Machine-learning estimates, not calculations

ML-estimated r2SCAN+rVV10 gives a Ni₂In₃(011̄1)/BaSnO₃(110) stack (remark: this method failed a lab check: work of separation) an interfacial work of separation of 1.24 J/m2.
ML-estimated r2SCAN+rVV10 gives a SrHg(111)/Cu(111) stack an interfacial work of separation of 1.94 J/m2.
ML-estimated r2SCAN+rVV10 gives a BaSiN₂(010)/Cu₃NbS₄(110) stack an interfacial work of separation of 0.94 J/m2.
ML-estimated r2SCAN+rVV10 predicts that R-3m KErS2(10-14) on P4mm BaTiO3(110) has an interfacial work of separation of 0.81 J/m2.
ML-estimated r2SCAN+rVV10 gives a TaO₂(100)/Sr₄As₂O(001) stack (remark: this method failed a lab check: work of separation) an interfacial work of separation of 1.1 J/m2.
ML-estimated r2SCAN+rVV10 predicts that a NiMnSb(110)/Ni₃N(112̄1) stack has an interfacial work of separation of 3.07 J/m2.
ML-estimated r2SCAN+rVV10 gives a δ-NbN(100)/CaO₂H₂(0001) stack (remark: this method failed a lab check: work of separation) an interfacial work of separation of 0.69 J/m2.
ML-estimated r2SCAN+rVV10 gives a TiW(111) [bcc (111)]/CaCd₂As₂(101̄1) stack (remark: this method failed a lab check: work of separation) an interfacial work of separation of 2.53 J/m2.
ML-estimated r2SCAN+rVV10 predicts that a Nb(110) coating on B-type pentoxide-structured Ta₂O₅(110) (remark: this method failed a lab check: a work of adhesion's change between two substrates) has an interfacial work of separation of 2.03 J/m2.
ML-estimated r2SCAN+rVV10 predicts that a MnSb(101̄1)/TiAlN₂(001) [rock salt (100)] stack has an interfacial work of separation of 1.78 J/m2.
ML-estimated r2SCAN+rVV10 gives a Zr(0001) coating on rock salt-structured LiCl(110) (remark: this method failed a lab check: a work of adhesion's change between two substrates) an interfacial work of separation of 0.86 J/m2.
ML-estimated r2SCAN+rVV10 gives a Cu₂SnTe₃(121)/Sr₄As₂O(101) stack (remark: this method failed a lab check: work of separation) an interfacial work of separation of 0.97 J/m2.
ML-estimated r2SCAN+rVV10 predicts that R-3m KErTe2(10-14) on P-3m1 La2O2S(01-11) has an interfacial work of separation of 0.61 J/m2.
ML-estimated r2SCAN+rVV10 gives a RuAl(110) coating on caesium chloride-structured RuSi(110) (remark: this method has passed no lab check, and failed one on pairs that react) an interfacial work of separation of 4.42 J/m2.
ML-estimated r2SCAN+rVV10 predicts that a Na(100)/V₂GaC(0001) stack has an interfacial work of separation of 1.4 J/m2.
ML-estimated r2SCAN+rVV10 predicts that a Ti₂Se(010)/TaP(101) stack has an interfacial work of separation of 3.87 J/m2.
ML-estimated r2SCAN+rVV10 gives a BiTi₈O₇(010)/SrMg₂As₂(0001) stack (remark: this method failed a lab check: work of separation) an interfacial work of separation of 1.04 J/m2.
ML-estimated r2SCAN+rVV10 gives a Hf₅Ge₃(101̄0)/Ir₂P(110) stack an interfacial work of separation of 4.52 J/m2.
ML-estimated r2SCAN+rVV10 predicts that a Sm(0001)/NbBO₄(100) stack (remark: this method failed a lab check: work of separation) has an interfacial work of separation of 3.05 J/m2.
ML-estimated r2SCAN+rVV10 predicts that a NbRu(101)/HfGe₂(001) stack has an interfacial work of separation of 3.77 J/m2.
ML-estimated r2SCAN+rVV10 predicts that an Ag₂F(011̄1)/TiN(100) stack has an interfacial work of separation of 1.95 J/m2.
ML-estimated r2SCAN+rVV10 predicts that a Mg(101̄0)/TlInSe₂(100) stack (remark: this method failed a lab check: work of separation) has an interfacial work of separation of 0.74 J/m2.
ML-estimated r2SCAN+rVV10 predicts that Pm-3m LiTl(100) on R-3c Cr2O3(10-11) (remark: this method failed a lab check: work of separation) has an interfacial work of separation of 2.27 J/m2.
ML-estimated r2SCAN+rVV10 predicts that I4/mmm Ba4Sb2O(001) on Fd-3m Si(100) has an interfacial work of separation of 1.24 J/m2.
ML-estimated r2SCAN+rVV10 predicts that a Cu(111)/CaCd₂Sb₂(011̄1) stack (remark: this method failed a lab check: work of separation) has an interfacial work of separation of 1.46 J/m2.
ML-estimated r2SCAN+rVV10 gives a BiO₂(100)/YTaO₄(001) stack an interfacial work of separation of 0.41 J/m2.
ML-estimated r2SCAN+rVV10 gives a SrPd₂(111)/TiGa₃(101) stack an interfacial work of separation of 2.25 J/m2.
ML-estimated r2SCAN+rVV10 predicts that Pb(001) on TiC(110) (rock salt structure) (remark: this method has passed no lab check, and failed one on pairs that react) has an interfacial work of separation of 1.91 J/m2.
ML-estimated r2SCAN+rVV10 predicts that a Ti₅Te₄(100)/KAgO(101) stack (remark: this method failed a lab check: work of separation) has an interfacial work of separation of 0.72 J/m2.
ML-estimated r2SCAN+rVV10 gives an Ag(111)/SrCuAs(0001) stack (remark: this method failed a lab check: work of separation) an interfacial work of separation of 0.94 J/m2.
ML-estimated r2SCAN+rVV10 gives a TiAl(001)/TiO(201) stack an interfacial work of separation of 3.2 J/m2.
ML-estimated r2SCAN+rVV10 gives I4/mmm Sr3Ti2O7(001) on R3m BaTiO3(11-20) an interfacial work of separation of 0.76 J/m2.